Machine-learning estimates, not calculations

ML-predicted r2SCAN+rVV10 predicts that P63/mmc BaAgSb(0001) on Fm-3m CdF2(111) has a work of separation W_sep of 0.6 J/m2.
ML-predicted r2SCAN+rVV10 gives WN(0001) deposited on NbAs(001) a work of separation W_sep of 5.48 J/m2.
ML-predicted r2SCAN+rVV10 gives Pd₂Si(101̄1) (Fe2P type) covered by Sb(0001) (remark: this method has passed no lab check, and failed one on pairs that react) a work of separation W_sep of 1.18 J/m2.
ML-predicted r2SCAN+rVV10 gives Lu(0001) deposited on K₂S(111) (remark: this method failed a lab check: work of separation) a work of separation W_sep of 0.48 J/m2.
ML-predicted r2SCAN+rVV10 gives Y₂SiO₅(1̄11) (X2 oxyorthosilicate type) covered by Cu(111) (remark: this method failed a lab check: a work of adhesion's change between two substrates) a work of separation W_sep of 1.16 J/m2.
ML-predicted r2SCAN+rVV10 gives ZrRh₃(111) deposited on NbTe₂(101̄) a work of separation W_sep of 1.83 J/m2.
ML-predicted r2SCAN+rVV10 predicts that MgAg(110) deposited on trigonal SiO₂(011̄1) (remark: this method failed a lab check: work of separation) has a work of separation W_sep of 1.67 J/m2.
ML-predicted r2SCAN+rVV10 predicts that TiTe₂(0001) deposited on TaB(010) has a work of separation W_sep of 2.23 J/m2.
ML-predicted r2SCAN+rVV10 predicts that NdSe(100) deposited on BaCl₂(100) (remark: this method failed a lab check: work of separation) has a work of separation W_sep of 0.59 J/m2.
ML-predicted r2SCAN+rVV10 predicts that hexagonal GaN(101̄0) deposited on HgCdO₂(100) has a work of separation W_sep of 1.1 J/m2.
ML-predicted r2SCAN+rVV10 predicts that Fd-3m LaPt2(110) on P4132 Nb3Al2C(110) has a work of separation W_sep of 3.59 J/m2.
ML-predicted r2SCAN+rVV10 predicts that AlGaN₂(100) [wurtzite (11-20)] deposited on MgSiN₂(010) has a work of separation W_sep of 4.93 J/m2.